Zn3Au4Ga [I4/mmm] by ML-r2SCAN => volume-normalized absorption cross section of a small nanosphere in water (700–1350 nm) 2.45 μm²/μm³